Surrogate-model predictions

We ran estimated r2SCAN on interstitial As [+5] in monoclinic HfO2 and found that its long-range migration barrier is 2.74 eV.
When As migration by the vacancy mechanism in In2O3 (space group Ia-3) (bixbyite, on O's site, paired with a vacancy of O, charge +1) is calculated with ML-r2SCAN, the diffusion barrier is 2.33 eV.
When interstitially diffusing W carrying total charge +1 in MoS2 (space group P63/mmc) (bulk 2H) is calculated with ML-predicted HSE06, the hopping barrier for long-range diffusion is 1.41 eV.
When the +2 state of mobile interstitial Co in MgO (space group Fm-3m) (rock-salt) is calculated with ML-estimated r2SCAN, the rate-limiting migration barrier is 0.67 eV.
We ran estimated r2SCAN on Mn migration by the interstitial mechanism in ZrO2 (space group P21/c) (monoclinic, charge +1) and found that its migration barrier is 2.78 eV.
We ran ML-estimated r2SCAN on mobile interstitial Hf in charge state +2 in Ge (diamond-cubic) and found that its long-range migration barrier is 1.47 eV.
When Hf_int carrying total charge +1 in GaAs (zinc-blende) is calculated with ML-predicted HSE06, the migration barrier is 2.1 eV.
We ran ML-predicted HSE06 on substitutional F on the O sublattice diffusing with a O vacancy in the +3 charge state in α-quartz SiO2 and found that its migration barrier is 3.47 eV.
We ran surrogate r2SCAN on I_Si–V_Si pair in CoSi2 (fluorite-type) and found that its energy barrier for diffusion (excluding formation) is 2.15 eV.
We ran ML-r2SCAN on interstitial Mn diffusion in HfSiO4 (space group I41/amd) (zircon-type, charge +1) and found that its kinetic barrier to long-range diffusion is 0.67 eV.
When Se migration by the vacancy mechanism in W (space group Im-3m) (bcc, on W's site, paired with a vacancy of W) is calculated with ML-r2SCAN, the migration barrier is 2.16 eV.
We ran ML-HSE06 on diffusing Pd interstitials with charge +1 in Si3N4 (space group P63/m) (β-phase) and found that its migration barrier is 0.29 eV.
When Ta_Al bound to a nearest-neighbour Al vacancy [-4] in zinc-blende AlAs is calculated with estimated r2SCAN, the long-range migration barrier is 2.2 eV.
When Re on interstitial sites carrying total charge +5 in tetragonal SrTiO3 is calculated with ML-HSE06, the hopping barrier for long-range diffusion is 2.66 eV.
When Lu migration by the vacancy mechanism in BeO (space group P63mc) (wurtzite, on Be's site, paired with a vacancy of Be, charge -1) is calculated with surrogate r2SCAN, the migration barrier is 2.49 eV.
When F_O–V_O pair in the +3 charge state in Sc2O3 (space group Ia-3) (bixbyite) is calculated with surrogate HSE06, the kinetic barrier to long-range diffusion is 1.04 eV.
When diffusing P interstitials in the +3 charge state in CdTe (space group F-43m) (zinc-blende) is calculated with surrogate r2SCAN, the long-range migration barrier is 0.98 eV.
When the +1 state of Fe interstitial in SiC (space group P63mc) (4H) is calculated with ML-estimated HSE06, the migration barrier is 2.39 eV.
When diffusing Re interstitials [0] in BAs (zinc-blende) is calculated with ML-HSE06, the migration enthalpy is 2.28 eV.
When La migration by the interstitial mechanism in SiGe (space group F-43m) (ordered zinc-blende, charge +3) is calculated with ML-estimated HSE06, the rate-limiting migration barrier is 1.57 eV.
When vanadium migration by the interstitial mechanism in ZnTe (space group F-43m) (zinc-blende, charge +3) is calculated with ML-hybrid DFT (HSE06), the migration barrier is 1.33 eV.
We ran ML-HSE06 on Si atom at an interstitial site with charge 0 in rhombohedral YOF and found that its migration barrier is 1.24 eV.
We ran ML-estimated r2SCAN on vacancy-mediated In diffusion in TaC (space group Fm-3m) (rock-salt, on C's site, paired with a vacancy of C) and found that its long-range migration barrier is 4.71 eV.
We ran ML-estimated r2SCAN on interstitial Fe diffusion in Al2O3 (space group C2/m) (θ-phase, charge +2) and found that its migration energy is 0.53 eV.
When vacancy-mediated Be diffusion in ZrN (space group Fm-3m) (rock-salt, on Zr's site, paired with a vacancy of Zr) is calculated with ML-predicted r2SCAN, the rate-limiting migration barrier is 2.99 eV.
We ran estimated HSE06 on K substituting La and migrating via a La vacancy with charge -5 in La2O3 (space group P-3m1) (hexagonal) and found that its diffusion barrier is 1.78 eV.
We ran ML-predicted r2SCAN on interstitial titanium diffusion in ZnO (space group P63mc) (wurtzite, charge +3) and found that its activation energy for migration is 1.21 eV.
We ran ML-r2SCAN on Co(i) in charge state +3 in quartz-type GeO2 and found that its migration barrier is 0.54 eV.
We ran surrogate r2SCAN on W_int(+1) in Si (diamond-cubic) and found that its kinetic barrier to long-range diffusion is 1.54 eV.
When In on N moving with a neighbouring V_N in TiN (rock-salt) is calculated with estimated r2SCAN, the migration enthalpy is 3.71 eV.
We ran ML-r2SCAN on C_N with a neighbouring V_N in charge state +2 in Si2N2O (orthorhombic) and found that its diffusion barrier is 3.9 eV.
We ran ML-estimated HSE06 on Cl_F–V_F pair, q = +1 in CaF2 (space group Fm-3m) (fluorite-type) and found that its migration barrier is 1.75 eV.